Estimated by a model fitted to DFT

MoO2(001) (P42/mnm) on CaSe(100) (Fm-3m) | ML-predicted r2SCAN+rVV10 (remark: this method failed a lab check: work of separation) | interface separation energy 1 J/m²
Sb(0001) deposited on rock salt-structured LiF(001) | ML-predicted r2SCAN+rVV10 (remark: this method failed a lab check: a work of adhesion's change between two substrates) | work of interfacial separation per unit area 0.24 J/m²
Sc(0001) deposited on wolframite-structured InTaO4(−111) | ML-predicted r2SCAN+rVV10 (remark: this method failed a lab check: a work of adhesion's change between two substrates) | work of interfacial separation per unit area 3.7 J/m²
MnPt(001) (P4/mmm) on NdCd(110) (Pm-3m) | ML-predicted r2SCAN+rVV10 | interface separation energy 2.64 J/m²
Mo(110) (Im-3m) on ScNiSb(110) (F-43m) | ML-predicted r2SCAN+rVV10 (remark: this method failed a lab check: work of separation) | interface separation energy 3.64 J/m²
P63mc GaN(10-10) on P4/nmm LaCuOSe(101) | ML-predicted r2SCAN+rVV10 | interface separation energy 1.09 J/m²
NbPd3(112) (I4/mmm) on RuB2(110) (Pmmn) | ML-predicted r2SCAN+rVV10 | interface separation energy 4.07 J/m²
Cr2AlC(0001) (P63/mmc) on Zr3Te(101) (I-4) | ML-predicted r2SCAN+rVV10 | interface separation energy 3.4 J/m²
Im-3m Ta(110) on Fm-3m GdSb(100) | ML-predicted r2SCAN+rVV10 | interface separation energy 2.97 J/m²
F-43m Li2AgSb(100) on P21/c Ag2SiS3(001) | ML-predicted r2SCAN+rVV10 | interface separation energy 1.27 J/m²
CuZn(110) deposited on CuAl2-structured Ni2B(112) | ML-predicted r2SCAN+rVV10 (remark: this method has passed no lab check, and failed one on pairs that react) | work of interfacial separation per unit area 3.39 J/m²
Nb(110) (Im-3m) on Na2S5(110) (Pnma) | ML-predicted r2SCAN+rVV10 (remark: this method failed a lab check: work of separation) | interface separation energy 3.21 J/m²